{"compound": "WTiB", "space_group": "I41/amd", "system": "neutral Ti vacancy, Ti-rich", "method": "ML-r²SCAN", "formation energy [eV]": 4.3}
{"compound": "FrRbNaSb (11-20)", "space_group": "P-3m1", "system": "from the bulk band edges", "method": "ML-r2SCAN+rVV10", "E_vac − E_VBM [eV]": 2.6}